Q: What does ML-HSE06 with spin–orbit coupling give for GaAs/InxGa1−xAs (x = 0.5) on a (001) In0.5625Al0.4375P substrate (remark: this method failed a lab check)?
A: The barrier height for holes going from GaAs to In0.5Ga0.5As is -0.12 eV.

Q: What does ML-r²SCAN+rVV10 give for ClF7 (Aea2)?
A: The electron band mass is 2.76 m0.

Q: What does ML-DFT (r2SCAN) give for a neutral N-site vacancy in cubic LaN4Zr2 (Fd-3m) (N-rich)?
A: The formation energy E_f is -0.78 eV.

Task: estimate the ML-r²SCAN+rVV10 result for tetragonal HfNbTe2Zr (I4mm).
Answer: bulk modulus 62 GPa

Q: What does ML-r²SCAN with HSE06's shift give for amorphous Ge26Se29Te45 (remark: a learned potential made the glass; this method failed a lab check)?
A: The estimated Eg (Tauc) is 0.87 eV.

Q: What does an ML model of the study of adsorption in HSE06+D4 (starting from r²SCAN's structures) give for the (0001) surface of trigonal FeCl3 (iron(III) chloride) (P312)?
A: The ΔE_ads(CO) at the HSE06-D4 level is -0.07 eV.

Q: What does ML-DFT (r2SCAN) give for monoclinic Cs2O7Sc4 (P21/c) (remark: without LO-TO splitting)?
A: The ω_max(Γ) is 717 cm-1.

Q: What does ML-r²SCAN, from the Fermi surface give for tetragonal B2Co (I4/mcm)?
A: The average Drude plasma frequency is 4.46 eV.

Q: What does ML-DFT (r2SCAN) give for orthorhombic Ge4La2Pt3Y (Ima2)?
A: The estimated bandgap is 0.00 eV.

Task: estimate the ML-r²SCAN+rVV10 result for glassy La–Hf–Si–Ba–O (26.7 at.% La, 4.6 at.% Hf, 4.6 at.% Si, 2.7 at.% Ba and 61.3 at.% O) (remark: a learned potential made the glass).
Answer: ΔEf -3.63 eV/atom

Task: estimate the ML-r²SCAN+rVV10 result for the (001) surface of SnNd2Si2Se8 (C2/c) (remark: 4f levels left out).
Answer: ionization energy 5.79 eV

Task: estimate the ML-DD-RSH-CAM result for In on the As site in monoclinic As4Ca3In2 (C2/c) (remark: further charges may be stable).
Answer: (0/-) thermodynamic transition level above the valence band edge 0.49 eV